Estimates, from a fitted model

For each compound: ML-estimated volume per atom [Å³]; ML-estimated heat of formation [eV/atom]; ML-estimated total thermal conductivity [W/(m K)]; ML-estimated bulk modulus [gigapascals]; ML-estimated Debye temperature [kelvins]
Sr5Zr5O3 (C2/m): 26.6 -1.3 7.6 52 245
K2PdO4S4N4 (P21/c): 18.10 -0.56 1.89 17.6 222
GdTiSb: 23.9 -0.9 8.4 67 246
Fe4Mo5O17 (P-1): 12.86 -1.9 3.34 94 406
KMg1.2Fe0.8S3 (Cmcm): 24.0 -1.3 2.39 31.1 270
Rb2As2H6CoO8: 12.90 -1.3 0.95 28.4 279
Sb2PdO4: 15.94 -1.3 3.39 40.3 224
TiB4Ru4: 10.44 -0.53 18.9 302 567
CdFe2Cu2O6: 10.94 -1.3 4.21 150 399
NaTl3Ta4P2O17 (Ama2): 14.51 -2.6 1.16 82 337
Ba0.9Sr2.1Nb2O8: 15.25 -3.2 1.45 87 364
AlInH5C5NCl6: 18.33 -0.58 1.25 9.3 180
CoSnNi2: 12.83 -0.14 43.7 174 324
ZrAl4: 17.40 -0.42 26.9 100 520
MgInNi2: 14.43 -0.26 78 114 307
Na4.4Li0.6WO4N: 13.57 -1.7 1.77 48.9 363
LiTePO4: 13.70 -2.0 2.00 38.8 350
RbNaEuTaO5: 15.27 -2.9 2.63 79 320
BiClK2O4: 19.08 -1.2 1.04 26.8 212
CsInCl4: 32.8 -1.7 0.76 11.5 136
Eu2Te4SeO14: 14.93 -1.7 1.61 57 272
LiH3Ru2O6: 8.68 -1.2 3.47 94 454
K4Li2TiSi4O13: 13.54 -2.9 1.79 62 506
Rb2Hf3H12O: 12.59 -0.62 1.93 34.5 286